Rb3SnF7 (space group Cm)
functional: ML-r²SCAN
stiffness matrix element C33: 46 GPa

Tb12FeTe7As21W3 (space group Cmcm)
functional: ML-r²SCAN
stiffness matrix element C33: 145 GPa

CuCrSbS4 (space group No. 74)
functional: ML-r²SCAN
stiffness matrix element C33: 122 GPa

Ca12Mg18Pd14Pt21 (space group No. 99)
functional: ML-r²SCAN
stiffness matrix element C33: 145 GPa

In6GaSn2 (space group No. 12)
functional: ML-r²SCAN
stiffness matrix element C33: 53 GPa

Ca2Ni3MgTi4 (space group No. 115)
functional: ML-r²SCAN
stiffness matrix element C33: 120 GPa

Ca2PtP3 (space group Pmm2)
functional: ML-r²SCAN
stiffness matrix element C33: 151 GPa

VTeCu2 (space group P4/mmm)
functional: ML-r²SCAN
stiffness matrix element C33: 106 GPa

Ga2ZnSi2 (space group No. 12)
functional: ML-r²SCAN
stiffness matrix element C33: 119 GPa

Nd2Si2O7 (neodymium disilicate) (space group No. 12)
functional: ML-r²SCAN
stiffness matrix element C33: 200 GPa

YbPdAg4 (space group No. 99)
functional: ML-r²SCAN
stiffness matrix element C33: 122 GPa

Mg4Ni3Sn (space group No. 166)
functional: ML-r²SCAN
stiffness matrix element C33: 157 GPa

Sr4CuH10Ir (space group No. 29)
functional: ML-r²SCAN
stiffness matrix element C33: 88 GPa

Mo3CrMg4 (space group No. 44)
functional: ML-r²SCAN
stiffness matrix element C33: 150 GPa

Mg5CrTa6 (space group Immm)
functional: ML-r²SCAN
stiffness matrix element C33: 147 GPa

Ra7Ge5Au7S20 (space group No. 2)
functional: ML-r²SCAN
stiffness matrix element C33: 55 GPa

La6Ga2O (space group No. 14)
functional: ML-r²SCAN
stiffness matrix element C33: 65 GPa

ordered Sr4As2.5P0.5 (space group No. 82)
functional: ML-r2SCAN+rVV10
stiffness matrix element C33: 84 GPa

Ba2Mg2As2Se (space group No. 166)
functional: ML-r²SCAN
stiffness matrix element C33: 77 GPa

Ag2FeBiO6 (space group No. 14)
functional: ML-r2SCAN+U
stiffness matrix element C33: 204 GPa

K2Al3RhN2O4 (space group No. 9)
functional: ML-r²SCAN
stiffness matrix element C33: 169 GPa

Sn4BiO4(PO4) (space group No. 2)
functional: ML-r2SCAN+rVV10
stiffness matrix element C33: 73 GPa

Sr2GaTe3H8 (space group No. 88)
functional: ML-r²SCAN
stiffness matrix element C33: 39 GPa

Ti2CoIrGe2 (space group No. 6)
functional: ML-r²SCAN
stiffness matrix element C33: 292 GPa